Likewise, SrLuAgO₃ possesses an ML-estimated mean atomic volume of 17.00 Å³.
CuH₄C₈S₄I₂Cl₂ is described by an ML-estimated volume per atom of 17.92 Å³.